A fitted model's guesses for real and hypothetical materials.

Ba2Bi3O11Sb (space group I23), neutral oxygen vacancy, O-rich by ML-r2SCAN meta-GGA => defect formation enthalpy ΔHf 0.80 eV
Ag2In2Sr (space group Pnma), neutral silver vacancy, Ag-rich by ML-r2SCAN meta-GGA => defect formation enthalpy ΔHf 0.56 eV
As8O18Th (space group C2/c), neutral oxygen vacancy, O-rich by ML-r2SCAN meta-GGA => defect formation enthalpy ΔHf 2.33 eV
B2Rh3Sc (space group P6/mmm), neutral scandium vacancy, Sc-rich by ML-r2SCAN meta-GGA => defect formation enthalpy ΔHf 3.08 eV
In3Rh2Zr7 (space group Cmmm), neutral indium vacancy, In-rich by ML-DFT (PBEsol) => defect formation enthalpy ΔHf 2.82 eV
Ge6Ru7Te4 (space group Im-3m), neutral germanium vacancy, Ge-rich by ML-r2SCAN meta-GGA => defect formation enthalpy ΔHf 2.02 eV
BaNdSbO5 (space group P3121), neutral Sb vacancy, Sb-rich by ML-r2SCAN meta-GGA => defect formation enthalpy ΔHf 9.81 eV
PdThZn (space group Pnma), neutral palladium vacancy, Pd-rich by ML-r2SCAN meta-GGA => defect formation enthalpy ΔHf 2.36 eV
Ag8BaPuSe10 (space group I4/m), neutral silver vacancy, Ag-rich by ML-r2SCAN meta-GGA => defect formation enthalpy ΔHf 0.78 eV
As2SiZn (space group I-42d), neutral zinc vacancy, Zn-rich by ML-r2SCAN+rVV10 => defect formation enthalpy ΔHf 2.50 eV
Ag3Cs2KLa6Se12 (space group C2/c), neutral silver vacancy, Ag-rich by ML-r2SCAN meta-GGA => defect formation enthalpy ΔHf 1.08 eV
BaMgO4Ti (space group P63), neutral barium vacancy, Ba-rich by ML-r2SCAN meta-GGA => defect formation enthalpy ΔHf 10.56 eV
HfO3Zn (space group P21), neutral oxygen vacancy, O-rich by ML-r2SCAN+rVV10 => defect formation enthalpy ΔHf 5.33 eV
Ba2Al6O11 (space group Pnnm), neutral Al vacancy, Al-rich by ML-r2SCAN meta-GGA => defect formation enthalpy ΔHf 12.23 eV
InSe6Y3 (space group Pnnm), neutral selenium vacancy, Se-rich by ML-r2SCAN meta-GGA => defect formation enthalpy ΔHf 2.09 eV
Cu3Fe2MgO8 (space group R-3m), neutral oxygen vacancy, O-rich by ML-r2SCAN+U => defect formation enthalpy ΔHf 1.89 eV
N2ScZr (space group R-3m), neutral nitrogen vacancy, N-rich by ML-r2SCAN meta-GGA => defect formation enthalpy ΔHf 4.23 eV
AlB15Cu16Se32 (space group I-4), neutral selenium vacancy, Se-rich by ML-r2SCAN meta-GGA => defect formation enthalpy ΔHf 2.62 eV
Al2Ni3Si2 (space group Immm), neutral aluminum vacancy, Al-rich by ML-r2SCAN meta-GGA => defect formation enthalpy ΔHf 1.88 eV
IrPd4Zn5 (space group P4/mmm), neutral zinc vacancy, Zn-rich by ML-r2SCAN meta-GGA => defect formation enthalpy ΔHf 1.65 eV
BCr4P2 (space group Cmcm), neutral boron vacancy, B-rich by ML-r2SCAN meta-GGA => defect formation enthalpy ΔHf 1.54 eV
Pd2Ti3V3 (space group R32), neutral titanium vacancy, Ti-rich by ML-r2SCAN meta-GGA => defect formation enthalpy ΔHf 2.88 eV
Co2MnMo12Nb2Ta2 (space group C2/m), neutral niobium vacancy, Nb-rich by ML-r2SCAN meta-GGA => defect formation enthalpy ΔHf 3.32 eV
AuBrCl2Cs (space group I4/mmm), neutral chlorine vacancy, Cl-rich by ML-r2SCAN meta-GGA => defect formation enthalpy ΔHf 1.88 eV
Mg18OS2Te15 (space group R3m), neutral magnesium vacancy, Mg-rich by ML-r2SCAN+rVV10 => defect formation enthalpy ΔHf 3.77 eV
PSn3Zr5 (space group P63/mcm), neutral tin vacancy, Sn-rich by ML-r2SCAN meta-GGA => defect formation enthalpy ΔHf 3.77 eV
N2Sr3 (space group Ia-3), neutral nitrogen vacancy, N-rich by ML-r2SCAN meta-GGA => defect formation enthalpy ΔHf 1.41 eV
C3H4N2OS (space group P21/c), neutral O vacancy, O-rich by ML-r2SCAN+rVV10 => defect formation enthalpy ΔHf 2.87 eV
CuGePd (space group P-62m), neutral germanium vacancy, Ge-rich by ML-r2SCAN meta-GGA => defect formation enthalpy ΔHf 0.59 eV
Cr4Sc2Si5 (space group Ibam), neutral silicon vacancy, Si-rich by ML-r2SCAN meta-GGA => defect formation enthalpy ΔHf 2.07 eV
Ag2NiPd4 (space group Cmmm), neutral nickel vacancy, Ni-rich by ML-r2SCAN meta-GGA => defect formation enthalpy ΔHf 1.10 eV
LaNiGe2 (space group Cmcm), neutral Ge vacancy, Ge-rich by ML-r2SCAN meta-GGA => defect formation enthalpy ΔHf 1.75 eV